Predictions of a model fitted to DFT for real and hypothetical materials (not first-principles results):

Formula	Theory	Remark	Valence band step from the second layer to the first layer [eV]
La0.5Bi0.5Al0.5Sc0.5O3/Ba0.5Pb0.5HfO3 on KTaO3(001)	an ML model of a dielectric-dependent hybrid with spin–orbit coupling	this method failed a lab check	0.12
interface of PbSnO3 with NaSbO3, (001) orientation, at the in-plane lattice constant of KTaO3	an ML model of a dielectric-dependent hybrid with spin–orbit coupling	this method failed a lab check	1.11
interface of PbGeO3 with NaSbO3, (001) orientation, at the in-plane lattice constant of NdGaO3	an ML model of a dielectric-dependent hybrid with spin–orbit coupling	this method failed a lab check	1.81
Sr0.5Pb0.5Hf0.25Ti0.75O3/YInO3 on CaHfO3(001)	an ML model of a dielectric-dependent hybrid with spin–orbit coupling	this method failed a lab check	0.77
CaZrO3/LaAl0.75Lu0.25O3 on Sr0.5Pb0.5SnO3(001)	an ML model of a dielectric-dependent hybrid with spin–orbit coupling	this method failed a lab check	-0.70
interface of β-(In0.125Ga0.875)2O3 with β-(Al0.75Ga0.25)2O3, (−201) orientation, at the in-plane lattice constant of β-AlIn0.25Ga0.75O3	an ML model of a dielectric-dependent hybrid with spin–orbit coupling	this method failed a lab check	0.53
BiAl0.25Sc0.75O3/PbSnO3 on Ba0.5Pb0.5Hf0.25Ti0.75O3(001)	an ML model of a dielectric-dependent hybrid with spin–orbit coupling	this method failed a lab check	0.26
interface of PbZrO3 with AgTaO3, (001) orientation, at the in-plane lattice constant of BiScO3	an ML model of a dielectric-dependent hybrid with spin–orbit coupling	this method failed a lab check	0.25
interface of LaAl0.25Y0.75O3 with PbHf0.25Ti0.75O3, (001) orientation, at the in-plane lattice constant of PrScO3	an ML model of a dielectric-dependent hybrid with spin–orbit coupling	this method failed a lab check	-0.97
interface of LaGa0.5Sc0.5O3 with PbZr0.75Hf0.25O3, (001) orientation, at the in-plane lattice constant of LaIn0.25Y0.75O3	an ML model of a dielectric-dependent hybrid with spin–orbit coupling	this method failed a lab check	-0.69
interface of CaSnO3 with La0.5Bi0.5In0.5Y0.5O3, (001) orientation, at the in-plane lattice constant of SrHf0.75Ti0.25O3	an ML model of a dielectric-dependent hybrid with spin–orbit coupling	this method failed a lab check	-1.58
AgTa0.25Nb0.75O3/K0.5Na0.5Ta0.75Nb0.25O3 on PbHfO3(001)	an ML model of a dielectric-dependent hybrid with spin–orbit coupling	this method failed a lab check	0.55
interface of β-(Al0.625Ga0.375)2O3 with β-Al0.5In0.5GaO3, (001) orientation, at the in-plane lattice constant of β-AlGaO3	an ML model of a dielectric-dependent hybrid with spin–orbit coupling	this method failed a lab check	-0.55
interface of BaSnO3 with SrHfO3, (001) orientation, at the in-plane lattice constant of K0.5Ag0.5TaO3	an ML model of a dielectric-dependent hybrid with spin–orbit coupling	this method failed a lab check	-0.22
interface of β-Al0.75In0.5Ga0.75O3 with β-Al0.25In0.25Ga1.5O3, (001) orientation, at the in-plane lattice constant of β-Al0.5Ga1.5O3	an ML model of a dielectric-dependent hybrid with spin–orbit coupling	this method failed a lab check	0.11
interface of Ca0.5Pb0.5ZrO3 with K0.5Ag0.5Ta0.75Sb0.25O3, (001) orientation, at the in-plane lattice constant of BiScO3	an ML model of a dielectric-dependent hybrid with spin–orbit coupling	this method failed a lab check	1.05
interface of KNbO3 with PbTiO3, (001) orientation, at the in-plane lattice constant of NdScO3	an ML model of a dielectric-dependent hybrid with spin–orbit coupling	this method failed a lab check	-0.91
interface of BaHf0.75Ti0.25O3 with KTaO3, (001) orientation, at the in-plane lattice constant of SrSnO3	an ML model of a dielectric-dependent hybrid with spin–orbit coupling	this method failed a lab check	-0.17
interface of β-(Al0.75In0.25)2O3 with β-(Al0.25Ga0.75)2O3, (001) orientation, at the in-plane lattice constant of β-Al0.5Ga1.5O3	an ML model of a dielectric-dependent hybrid with spin–orbit coupling	this method failed a lab check	-0.21
interface of SrZrO3 with KTaO3, (001) orientation, at the in-plane lattice constant of Sr0.5Pb0.5HfO3	an ML model of a dielectric-dependent hybrid with spin–orbit coupling	this method failed a lab check	-0.54
β-Al1.25In0.5Ga0.25O3/β-Al0.75In0.25GaO3 on β-Al0.5Ga1.5O3(001)	an ML model of a dielectric-dependent hybrid with spin–orbit coupling	this method failed a lab check	-0.04
interface of CaSnO3 with Sr0.5Pb0.5TiO3, (001) orientation, at the in-plane lattice constant of KTaO3	an ML model of a dielectric-dependent hybrid with spin–orbit coupling	this method failed a lab check	-1.80
interface of β-(Al0.625Ga0.375)2O3 with β-(Al0.375Ga0.625)2O3, (001) orientation, at the in-plane lattice constant of β-Al0.5In0.5GaO3	an ML model of a dielectric-dependent hybrid with spin–orbit coupling	this method failed a lab check	-0.13
interface of PbSn0.5Ti0.5O3 with KNbO3, (001) orientation, at the in-plane lattice constant of Ba0.5Pb0.5TiO3	an ML model of a dielectric-dependent hybrid with spin–orbit coupling	this method failed a lab check	0.71
interface of Y0.5Bi0.5ScO3 with K0.5Ag0.5NbO3, (001) orientation, at the in-plane lattice constant of PbZr0.25Ti0.75O3	an ML model of a dielectric-dependent hybrid with spin–orbit coupling	this method failed a lab check	0.55
interface of β-(In0.125Ga0.875)2O3 with β-(Al0.75In0.25)2O3, (001) orientation, at the in-plane lattice constant of β-Ga2O3	an ML model of a dielectric-dependent hybrid with spin–orbit coupling	this method failed a lab check	0.28
interface of PbHf0.75Ge0.25O3 with SrZrO3, (001) orientation, at the in-plane lattice constant of KTa0.5Nb0.5O3	an ML model of a dielectric-dependent hybrid with spin–orbit coupling	this method failed a lab check	1.17
PbZrO3/LaAl0.25Sc0.75O3 on PbHfO3(001)	an ML model of a dielectric-dependent hybrid with spin–orbit coupling	this method failed a lab check	0.81
interface of β-Ga2O3 with β-Al0.75In0.5Ga0.75O3, (−201) orientation, at the in-plane lattice constant of β-AlIn0.5Ga0.5O3	an ML model of a dielectric-dependent hybrid with spin–orbit coupling	this method failed a lab check	-0.21
interface of Sr0.5Pb0.5Hf0.75Sn0.25O3 with SrSnO3, (001) orientation, at the in-plane lattice constant of LaSc0.5In0.5O3	an ML model of a dielectric-dependent hybrid with spin–orbit coupling	this method failed a lab check	1.23
interface of LaScO3 with PbTi0.25Ge0.75O3, (001) orientation, at the in-plane lattice constant of KNbO3	an ML model of a dielectric-dependent hybrid with spin–orbit coupling	this method failed a lab check	-0.96
interface of β-Al1.25In0.5Ga0.25O3 with β-Al0.25In0.25Ga1.5O3, (001) orientation, at the in-plane lattice constant of β-Ga2O3	an ML model of a dielectric-dependent hybrid with spin–orbit coupling	this method failed a lab check	-0.14